Estimates for ideal, clean interfaces

ML-predicted r²SCAN+rVV10 run on I4/mcm TiSb2(101) on Fm-3m Ni(100) finished: work of separation = 3.2 J/m²
ML-predicted r²SCAN+rVV10 run on R3m BaTiO3(11-20) on I-42m Cu2ZnGeSe4(101) finished: work of separation = 0.75 J/m²
ML-predicted r²SCAN+rVV10 run on Pd3Te2(021) [Cmcm]/Nb(100) [Im-3m] finished: work of separation = 3.96 J/m²
ML-predicted r²SCAN+rVV10 run on ScNbO4(010) [P2/c]/Ba2OTe(001) [P4/nmm] finished: work of separation = 0.93 J/m²
ML-predicted r²SCAN+rVV10 run on Fm-3m Al(111) on Fm-3m Rb2O(100) (remark: this method failed a lab check: work of separation) finished: work of separation = 0.38 J/m²
ML-predicted r²SCAN+rVV10 run on Ac(111) [Fm-3m]/Ni3Si(110) [Pm-3m] finished: work of separation = 3.8 J/m²
ML-predicted r²SCAN+rVV10 run on Au(111) [Fm-3m]/Co(10-11) [P63/mmc] finished: work of separation = 3.05 J/m²
ML-predicted r²SCAN+rVV10 run on ScNbO4(010) [P2/c]/Ge2ON2(010) [Cmc21] finished: work of separation = 2.08 J/m²
ML-predicted r²SCAN+rVV10 run on Ag2SiO3(010) [P212121]/RbCl(110) [Fm-3m] finished: work of separation = 0.58 J/m²
ML-predicted r²SCAN+rVV10 run on Gd2BiO2(101) [I4/mmm]/NiS(02-21) [R3m] finished: work of separation = 1.8 J/m²
ML-predicted r²SCAN+rVV10 run on Pnma NiGe(001) on Pm-3m HoHg(100) finished: work of separation = 3.18 J/m²
ML-predicted r²SCAN+rVV10 run on P(010) [Cmce]/Cu3TaS4(110) [P-43m] finished: work of separation = 0.55 J/m²
ML-predicted r²SCAN+rVV10 run on P63/mmc Ru(0001) on P-3m1 MgCl2(0001) (remark: this method failed a lab check: work of separation) finished: work of separation = 0.27 J/m²
ML-predicted r²SCAN+rVV10 run on YH2(111) [Fm-3m]/NbSb2(10-1) [C2/m] finished: work of separation = 1.54 J/m²
ML-predicted r²SCAN+rVV10 run on Ni(111) on MoSi2(101) (molybdenum disilicide structure) (remark: this method has passed no lab check, and failed one on pairs that react) finished: work of separation = 4.47 J/m²
ML-predicted r²SCAN+rVV10 run on GaAs(100) [F-43m]/InGaAs2(001) [P-4m2] [zincblende (100)] finished: work of separation = 1.93 J/m²